Surrogate-model predictions

Formula; Functional; Remark; Work per unit area to separate the interface into two free surfaces [J m⁻²]
Cmcm NiB(010) on P-43m Cu3NbSe4(100); ML-estimated r2SCAN+rVV10; this method failed a lab check: work of separation; 1
cubic BaZrO3 (100) grown on tetragonal GeO2 (100); ML-estimated r2SCAN+rVV10; -; 0.8
I4/mcm Ta2Si(112) on Pnma Ni3B(010); ML-estimated r2SCAN+rVV10; -; 5.7
cubic Pb (100) grown on cubic PrCd (100); ML-estimated r2SCAN+rVV10; -; 1.7
I4/mcm Ta2Si(101) on Fddd TiGe2(111); ML-estimated r2SCAN+rVV10; -; 3.9
Pmmn TaNi3(100) on I-42d CuBSe2(103); ML-estimated r2SCAN+rVV10; this method failed a lab check: work of separation; 2.1
orthorhombic ZrSi2 (001) grown on rhombohedral HgIn (01-12); ML-estimated r2SCAN+rVV10; -; 1.4
rhombohedral SnSb2Te4 (0001) grown on orthorhombic LaRhO3 (110); ML-estimated r2SCAN+rVV10; -; 0.8